Machine-learning estimates, not calculations

Crystal, Method, Remark, Interfacial work of separation [J/m^2]
CuAu (110) [P4/mmm] grown on Zr5Te6 (10-10) [P-3m1], ML-estimated r²SCAN+rVV10, -, 1.65
Pm-3m RuAl(111) on F-43m AlAs(111)A, ML-estimated r²SCAN+rVV10, this method failed a lab check: work of separation, 4.17
IrGe (101) [Pnma] grown on magnesium germanium arsenide (110) [I-42d], ML-estimated r²SCAN+rVV10, this method failed a lab check: work of separation, 1.88
zirconium ditelluride (0001) [P-3m1] grown on titanium diboride (0001) [P6/mmm], ML-estimated r²SCAN+rVV10, -, 2.22